Surrogate-model predictions

{"formula": "P4132 Ta3Al2C(110) on F-43m SiGe(110)", "xc": "ML-predicted r²SCAN+rVV10", "remark": "this method failed a lab check: work of separation", "ideal work of separation [J m⁻²]": 3.02}
{"formula": "hexagonal La(0001)/C40 NbGe₂(0001)", "xc": "ML-predicted r²SCAN+rVV10", "ideal work of separation [J m⁻²]": 2.8}
{"formula": "Pu2C3-type Y₂C₃(100)/orthorhombic V₃B₄(001)", "xc": "ML-predicted r²SCAN+rVV10", "ideal work of separation [J m⁻²]": 2.9}
{"formula": "cubic Pd₃Sn(111)/cubic YSe(100)", "xc": "ML-predicted r²SCAN+rVV10", "ideal work of separation [J m⁻²]": 1.93}
{"formula": "orthorhombic ScGe₂(010)/cubic Si(110)", "xc": "ML-predicted r²SCAN+rVV10", "remark": "this method failed a lab check: work of separation", "ideal work of separation [J m⁻²]": 2.47}
{"formula": "L21 Co₂MnSn(100)/hexagonal Pt₂Si₃(10-10)", "xc": "ML-predicted r²SCAN+rVV10", "ideal work of separation [J m⁻²]": 3.57}
{"formula": "orthorhombic BaZnOS(110)/rhombohedral CrGeTe₃(0001)", "xc": "ML-predicted r²SCAN+rVV10", "ideal work of separation [J m⁻²]": 0.5}
{"formula": "Fd-3m YNi2(100) on Pm-3m LuMg(110)", "xc": "ML-predicted r²SCAN+rVV10", "ideal work of separation [J m⁻²]": 2.91}
{"formula": "tetragonal AgYTe₂(001)/monoclinic LuNbO₄(010)", "xc": "ML-predicted r²SCAN+rVV10", "ideal work of separation [J m⁻²]": 0.58}
{"formula": "rhombohedral BiFeO₃(11-20)/palmierite-type Ba₃V₂O₈(01-12)", "xc": "ML-predicted r²SCAN+rVV10", "ideal work of separation [J m⁻²]": 1.34}
{"formula": "hexagonal Ti(0001)/α-Mg₃Sb₂(01-11)", "xc": "ML-predicted r²SCAN+rVV10", "remark": "this method failed a lab check: work of separation", "ideal work of separation [J m⁻²]": 1.94}
{"formula": "Pm-3m Ti3InN(111) on P-3m1 La2O3(0001)", "xc": "ML-predicted r²SCAN+rVV10", "remark": "this method failed a lab check: work of separation", "ideal work of separation [J m⁻²]": 1.84}